Estimated by a model fitted to DFT

| Compound | Space group | System | Theory | Remark | Ε(0/-1) − E_V [eV] |
|---|---|---|---|---|---|
| cubic Y2O3 | Ia-3 | nearest-neighbor pair of Mg substituting for Y and substitutional Be on the Y sublattice | ML-HSE06 | shallow levels aren't counted | 1.57 |